| crystal | symmetry | theory | remark | minimum lattice thermal conductivity [W/(m K)] |
|---|---|---|---|---|
| CoYCu | Cmcm, #63 | ML-r²SCAN | probably metallic, and in good metals electrons carry most of the heat | 0.743 |
| IrCuScMg₆Y₄ | Cmcm, #63 | ML-r²SCAN | probably metallic, and in good metals electrons carry most of the heat | 0.633 |
| Sb₃Te₄ | Cmmm, #65 | ML-r2SCAN+rVV10 | probably metallic, and in good metals electrons carry most of the heat | 0.335 |
| In₂CaP₂ | I4/mmm, #139 | ML-r²SCAN | - | 0.616 |
| Hf₈Cu₂ReSi₆Au₄ | P4/mmm, #123 | ML-r²SCAN | probably metallic, and in good metals electrons carry most of the heat | 0.809 |
| Ba2YO3 | P-3m1 | ML-r²SCAN | probably metallic, and in good metals electrons carry most of the heat | 0.88 |
| Zr2TaAl | P4/mmm | ML-r²SCAN | probably metallic, and in good metals electrons carry most of the heat | 0.712 |
| DyCrO3 | Pmmm | ML-r2SCAN+U | - | 1.59 |
| AlZr₄La₃Ge₈ | P2/m, #10 | ML-r²SCAN | probably metallic, and in good metals electrons carry most of the heat | 0.768 |
| GaF₃ | Pm3̄n, #223 | ML-r²SCAN | - | 1.48 |
| Os₂CuFeHf₄ | Pna2₁, #33 | ML-r²SCAN | probably metallic, and in good metals electrons carry most of the heat | 0.745 |
| Au₆Hf₂Pt₃ | Cmmm, #65 | ML-r²SCAN | probably metallic, and in good metals electrons carry most of the heat | 0.583 |
| SnHgCu₂O₄ | I4̄2m, #121 | ML-r2SCAN+rVV10 | probably metallic, and in good metals electrons carry most of the heat | 0.677 |
| Ca₂GeSe₄ | P2₁, #4 | ML-r²SCAN | - | 0.480 |
| Ga₃SrBe₃ | P6₃/mmc, #194 | ML-r²SCAN | probably metallic, and in good metals electrons carry most of the heat | 1.06 |
| TiSc₃Si₅C₁₃ | P4/mmm, #123 | ML-r²SCAN | probably metallic, and in good metals electrons carry most of the heat | 2.39 |